Surrogate-model predictions

ML-predicted HSE06 predicts that a complex of B in place of one Sn atom and Nb replacing a Sn atom in rutile SnO2 [P42/mnm] has a fixed-charge binding energy for B_Sn(+1) + Nb_Sn(+1) → B_Sn–Nb_Sn(+2) of 0.11 eV.